Approximate values from a learned model for materials that may not exist (not simulated directly)

1. AlO4Ta in P3121: ML-HSE06 hybrid DFT predicted energy gap 6.77 eV
2. Ba5Sr3CaGe6Te15 in Ia-3: an ML model of an optimally tuned hybrid with spin-orbit coupling predicted energy gap 1.98 eV
3. Ge6IrNi in C2/m: ML-HSE06 hybrid DFT predicted energy gap 0.00 eV
4. FGa3O4 in C2/c: ML-HSE06 hybrid DFT predicted energy gap 4.33 eV
5. Al6F27RbSi2 in R32: ML-HSE06 hybrid DFT predicted energy gap 9.62 eV
6. Cu12GeO20Ru3 in Pmc21: ML-HSE06 hybrid DFT predicted energy gap 1.38 eV
7. Al4SnS7 in Pc: ML-GW (G0W0@r²SCAN) predicted energy gap 4.61 eV
8. KTlCu2Cl4 in I222: ML-HSE06 hybrid DFT predicted energy gap 3.69 eV
9. TlYb2TaO6 in C2/m: ML-HSE06 hybrid DFT predicted energy gap 2.82 eV
10. C26H10F8 in C2: ML-HSE06 hybrid DFT predicted energy gap 3.30 eV
11. Al2ScSe4Si in P-3m1: ML-HSE06 hybrid DFT predicted energy gap 1.37 eV
12. Au2GaSrZn in I-4m2: ML-HSE06 hybrid DFT predicted energy gap 0.00 eV
13. Mg2BeSn3W3O12 in P-1: ML-DD-r²SCANH with spin-orbit coupling predicted energy gap 1.93 eV
14. B2NTi4 in R-3m: ML-HSE06 hybrid DFT predicted energy gap 0.00 eV
15. YPt9Sn2 in P4/mmm: ML-HSE06 hybrid DFT predicted energy gap 0.00 eV
16. Ti3O3N2 in Cmcm: ML-HSE06 hybrid DFT predicted energy gap 2.70 eV
17. Cs2LiY(GaH4)6 in Fm-3: ML-GW (G0W0@r²SCAN) predicted energy gap 6.84 eV
18. Ge15H13La3O4 in P21: ML-HSE06 hybrid DFT predicted energy gap 1.52 eV
19. BaGeLi2Te4 in I-42m: ML-HSE06+D3 predicted energy gap 0.88 eV
20. Au3Li3S8Se2 in P1: ML-GW (G0W0@r²SCAN) predicted energy gap 2.48 eV
21. AgCd2GaS4 in Cm: ML-G0W0 with spin-orbit coupling predicted energy gap 1.50 eV
22. GaNi4RhZn4 in R3m: ML-HSE06+D3 predicted energy gap 0.00 eV
23. BaCa3Ga2Ge2As6O26 in P-1: ML-HSE06 hybrid DFT predicted energy gap 4.97 eV
24. CaInLaSn in Pmmm: ML-HSE06 hybrid DFT predicted energy gap 0.00 eV
25. Ag2TiTeO6 in R3: ML-HSEsol predicted energy gap 2.40 eV
26. Cl3KSn in P21/c: ML-GW (G0W0@HSE06) predicted energy gap 5.43 eV
27. YAcO2S in P3m1: ML-HSE06 hybrid DFT predicted energy gap 4.27 eV
28. AsGaH4LiNa in Cmcm: ML-HSE06 hybrid DFT predicted energy gap 2.40 eV
29. As6Ba3N8Se6 in P-3: ML-GW (G0W0@r²SCAN) predicted energy gap 2.85 eV
30. AsGe8N23Y16 in Pm: ML-HSEsol predicted energy gap 1.33 eV
31. Na2In2S3 in C2/m: ML-HSE06 hybrid DFT predicted energy gap 2.25 eV
32. CCl2N2S2 in R-3: ML-HSE06 hybrid DFT predicted energy gap 3.18 eV